Mg2TeSe in I-42d, missing selenium atom (VSe), growth conditions most conducive to defect formation
functional: ML-r2SCAN with HSE06 band edges
remark: further charges may be stable
E_form (E_F at midgap): 1.51 eV

Cs2GeF6(111) on ZnAl2S4(111)
functional: ML-r2SCAN+rVV10
remark: this method failed a lab check
ideal work of separation: 0.60 J/m^2

Ba9CuIr3W2O27 in P-3m1
functional: ML-HSE06
predicted VBM–CBM gap: 0.49 eV

ZrLaGe2 in P2_1/m
functional: ML-r2SCAN, from the Fermi surface
average Drude plasma frequency: 2.90 eV

C14H8N4S6 in P-1
functional: ML-HSE06
predicted VBM–CBM gap: 2.04 eV

V4ScZrGeSe11 in P6_3/mmc, (10-10)-oriented surface
functional: ML-r²SCAN
adsorption energy of NH3 calculated with the r²SCAN functional: -1.37 eV

platinum disulphide in R-3m, phosphorus replacing sulfur (PS), growth conditions most conducive to defect formation
functional: ML-r2SCAN+rVV10 with HSE06 band edges
remark: further charges may be stable
E_form (E_F at midgap): 1.52 eV

VTi8Zr8KO2 in R3m, interstitial zirconium diffusion, path: the easiest
functional: ML-r2SCAN on a learned potential's paths
migration barrier: 0.83 eV

Zn2TeSe in I-42d, (102) surface, from the bulk band edges
functional: ML-r2SCAN+rVV10
IP: 5.63 eV

Nb2Bi2MgO9 in Cmc2_1
functional: ML-DD-r2SCANH with spin-orbit coupling
predicted VBM–CBM gap: 4.36 eV

ZnSc2RaO5 in Pnma
functional: ML-r²SCAN
average linear thermal expansivity at room temperature: 10.5 ×10⁻⁶ K⁻¹

KBiS2(10-14) on SrHfO3(001)
functional: ML-r2SCAN+rVV10 with HSE06 band edges
valence band offset (KBiS2 relative to SrHfO3): 1.53 eV

Ni3ZnF8 in P3_121
functional: ML-r2SCAN+U and HSE06
static relative permittivity: 5.58

Mg5Fe3O12 in R3c, neutral O vacancy, O-rich
functional: ML-r²SCAN
formation energy E_f: 0.46 eV

NbAsPPdSe2 in Cmmm, selenium vacancy migration, path: the easiest
functional: ML-r2SCAN on a learned potential's paths
migration barrier: 1.41 eV

SrBeC2N4 in I4/mcm
functional: ML-r2SCANh
static relative permittivity: 8.2

TlPrCr2O8 in P4/nnc, (112) surface, from the bulk band edges
functional: ML-HSE06
remark: 4f levels left out
IP: 8.05 eV

Pd29Bi2Ga2Se4O4 in R3m
functional: ML-GGA-PBEsol
modulus of rigidity (G): 34.8 GPa

H-terminated diamond(001) with a PtGe2 overlayer
functional: ML-r²SCAN
interfacial energy γ: 1.11 J/m^2

AlGaSb2(110) with a CuTe overlayer
functional: ML-r²SCAN
interfacial energy γ: 0.29 J/m^2

ZrSe in P4/nmm
functional: ML-r2SCAN+rVV10
ΔE_f: -1.40 eV/atom

Sb(0001) in contact with OsO2(110)
functional: ML-r2SCAN+rVV10
remark: this method failed a lab check
ideal work of separation: 1.28 J/m^2

BaB3Pb2IF14 in P4/nmm
functional: ML-r²SCAN
electron effective mass m*: 1.39 m_e

Al0.0625In0.9375P/In0.3125Ga0.6875As0.5P0.5 heterostructure, (001) orientation, at the in-plane lattice constant of GaAs
functional: ML-HSE06 + SOC
remark: this method failed a lab check
valence band offset (In0.9375Al0.0625P relative to In0.3125Ga0.6875As0.5P0.5): -0.17 eV

C14H24F4N4Ti in P-1
functional: ML-r2SCAN+rVV10
effective hole mass: 9.9 m_e

amorphous Pd50Y31Nb11La8
functional: ML-r²SCAN
remark: a learned potential made the glass
mass density: 7.65 g cm⁻³

amorphous Zr56Bi28Ca16 oxide
functional: ML-r2SCAN+rVV10
remark: a learned potential made the glass
Young's modulus: 90 GPa

Al2Ag3O4 in R-3m
functional: ML-r²SCAN
B_0: 168 GPa

anhydrous calcium sulfate in Cmcm, lithium replacing calcium (LiCa), growth conditions most conducive to defect formation
functional: ML-r2SCAN with HSE06 band edges
remark: further charges may be stable
E_form (E_F at midgap): -0.88 eV

Ba0.5Ca0.5Zr0.75Ge0.25O3/PbSn0.75Hf0.25O3 heterostructure, (001) orientation, at the in-plane lattice constant of SrHfO3
functional: an ML model of a dielectric-dependent hybrid + SOC
remark: this method failed a lab check
conduction band offset (PbHf0.25Sn0.75O3 relative to Ba0.5Ca0.5Zr0.75Ge0.25O3): -1.25 eV

AuPdGa12MgN in Cm
functional: ML-r²SCAN
ΔE_f: -0.18 eV/atom

elemental ruthenium in P6_3/mmc, single gallium impurity atom
functional: ML-r²SCAN
solution energy E_sol (elemental solute reference): -0.06 eV